Neural-network predictions:

[ML-r2SCAN+rVV10] Th4SiScTe2 (space group P2/m, monoclinic): intraband plasma frequency = 2.96 eV
[ML-r2SCAN meta-GGA] a-SiO2 covered by SnW (remark: a learned potential made the glass): W_sep (unrelaxed) = 0.06 J/m2
[ML-r2SCAN+rVV10] Cr4Ti2O9 (space group Cc, monoclinic): average electron effective mass = 5.8 mₑ
[ML-r2SCAN meta-GGA] SrNiLa2Co (space group P4/mmm): bulk modulus = 40.0 GPa
[ML-r2SCAN+rVV10 with HSE06 band edges] cubic SnSe(111) contacted by W(110) [Im-3m] (remark: this method failed a lab check): n-type Schottky barrier height = 0.03 eV
[ML-r2SCAN+rVV10] HfMnSe (space group P4/nmm, tetragonal): bulk modulus = 66 GPa
[ML-r2SCAN+rVV10 with HSE06 band edges] tetragonal ZnAl2Te4(100) contacted by tetragonal Sr2Nb5O9(001) (remark: this method failed a lab check): n-type Schottky barrier height = 0.84 eV
[ML-DFT (PBEsol)] CsRb3FeHf2ZrSbO12 (space group P1, triclinic): shear modulus G = 42.0 GPa
[ML-r2SCAN+rVV10] amorphous C74Ca20N6 at 3.019 g/cm³ (remark: a learned potential made the glass): E_form = 0.14 eV per atom
[ML-r2SCAN+rVV10 with HSE06 band edges] P3121 Te(10-10) on P-31m PbSb2O6(10-11): valence-band edge of Te above that of PbSb2O6 = 2.17 eV
[ML-r2SCAN meta-GGA] ErGa2 deposited on diamond(111): interfacial energy γ = 3.10 J/m2
[ML-r2SCAN meta-GGA] BeGa4S7 (space group C2, monoclinic): shear modulus G = 33.3 GPa
[an ML model of the study of adsorption in HSE06+D4 (starting from r2SCAN's structures)] BaSn2Bi2O4 (space group C2/m, monoclinic), (100) surface: E_ads of NH3 (HSE06+D4) = -0.67 eV
[ML-r2SCAN meta-GGA] MgZr4Zn3 (space group P-6, hexagonal), (12-30) surface: specific surface energy = 1.68 J/m2
[ML-r2SCAN+rVV10] Zn4Te3S (space group P-43m, cubic): predicted band-gap energy = 1.51 eV
[ML-r2SCAN meta-GGA] BaYF5 (space group P21/m, monoclinic): average electron effective mass = 0.97 mₑ
[ML-HSE06 hybrid DFT] Mg2TiS4 (space group P-1, triclinic), (12-1) surface, from the bulk band edges: ionization potential (IP) = 6.42 eV
[ML-r2SCAN+rVV10] Cs2GeSe3 (space group P31m, trigonal): valence-band hole effective mass = 2.27 mₑ
[ML-r2SCAN meta-GGA] KSrBiHfO6 (space group P-1): average electron effective mass = 0.56 mₑ
[ML-r2SCAN meta-GGA] MgTi2Fe8Al (space group R3m, rhombohedral): shear modulus G = 81 GPa
[ML-r2SCAN+rVV10] amorphous Si–B–Hf–O (18.6 at.% Si, 14.7 at.% B, 2.5 at.% Hf and 64.2 at.% O) (remark: a learned potential made the glass): E_form = -2.85 eV per atom
[ML-r2SCAN meta-GGA] amorphous CoFeTiB (atomic ratio Co:Fe:Ti:B = 45:25:14:16) (remark: a learned potential made the glass): E_form = -0.08 eV per atom
[ML-r2SCAN meta-GGA] ZnSeO4 (space group I-4, tetragonal), pair of Se_Zn and Zn_Se antisite defects, charge: 0: antisite pair formation energy (nearby sites) = 4.88 eV
[an ML model of a dielectric-dependent hybrid + spin-orbit coupling] LaGa0.5Sc0.5O3/NaTaO3 on LaGaO3(001) (remark: this method failed a lab check): conduction-band edge of NaTaO3 above that of LaGa0.5Sc0.5O3 = -2.54 eV